Properties predicted by machine learning for possibly hypothetical materials (not simulated directly)

Y3PtAg2 (P4/mmm, no. 123) / ML-r2SCAN / plasma energy ħω_p: 4.99 eV
Se8O (Pca2_1, no. 29) / ML-r2SCAN+rVV10 / ΔH_f: -0.02 eV per atom